Machine-learning estimates, not calculations

## gadolinium orthogallate (100) deposited on cubic cadmium selenide (110)
ML-predicted r²SCAN+rVV10 results
work of separation: 0.56 J/m²

## Sn(100) on Nb2O5(110) (B-type pentoxide structure)
ML-predicted r²SCAN+rVV10 results
remark: this method failed a lab check: a work of adhesion's change between two substrates
work of separation: 0.59 J/m²

## tantalum arsenide (001) deposited on hafnium(10-10)
ML-predicted r²SCAN+rVV10 results
work of separation: 4.43 J/m²

## cubic hafnium oxide (111) deposited on calcium sulfate (001)
ML-predicted r²SCAN+rVV10 results
work of separation: 0.78 J/m²

## SrN$_2$O$_6$(110) deposited on scandium(III) selenide (001)
ML-predicted r²SCAN+rVV10 results
work of separation: 0.62 J/m²

## TiIr$_3$(100) deposited on Y$_2$BiO$_2$(001)
ML-predicted r²SCAN+rVV10 results
work of separation: 3.82 J/m²

## P63/mmc Zr2InN(0001) on Cmcm YSi(001)
ML-predicted r²SCAN+rVV10 results
work of separation: 2.68 J/m²

## lithium hydroxide (001) deposited on Sr$_2$SnS$_4$(100)
ML-predicted r²SCAN+rVV10 results
work of separation: 0.44 J/m²

## molybdenum disilicide (101) deposited on dysprosium oxytelluride (101)
ML-predicted r²SCAN+rVV10 results
remark: this method failed a lab check: work of separation
work of separation: 1.28 J/m²

## Ba$_3$SnO(111) deposited on lithium telluride (111)
ML-predicted r²SCAN+rVV10 results
remark: this method failed a lab check: work of separation
work of separation: 0.92 J/m²

## tungsten disilicide (001) deposited on tin dioxide (110)
ML-predicted r²SCAN+rVV10 results
remark: this method failed a lab check: work of separation
work of separation: 2.93 J/m²

## dinickel silicide (001) deposited on silicon(100)
ML-predicted r²SCAN+rVV10 results
remark: this method failed a lab check: work of separation
work of separation: 3.1 J/m²